Estimates, from a fitted model

# ML-estimated band gap [electronvolts]; ML-estimated incompressibility [GPa]; ML-estimated Debye temperature [K]
TlSb2.88Bi0.12S5 1.6 24.9 180
Sr0.12Ca1.88Bi2O5 3.3 49.0 270
AgAl0.42Ga0.58O2 2.7 171 410
Na3Ga3Ge7Se4S16 3.0 27.8 240
Sn0.51Ge0.49S 1.4 39.6 240
In8S2.94Te12.06 1.1 25.0 160
NaBiPbSe3 0.59 38.4 180
Ti0.2Sn0.8O2 3.7 201 580
Sn3IO4F3 2.6 45.6 240
Li6S4.75Se0.25IAs 2.5 28.2 280
Tl2AgTeS4 1.4 25.8 150
Tl2VAgS4 1.6 27.6 160
KAgSe3Sn 1.6 20.9 160
Mn0.16Cd0.84O 2.1 142 340
YSb2S4Br 1.7 33.8 220
Sn0.8Cd0.2I2 2.3 17.7 120